Calculated results with some random noise added

monoclinic HfO2, 1NN complex of a single C atom replacing O with a single O vacancy by approximate HSE06 -> transition level above valence band (+4/0) 2.66 eV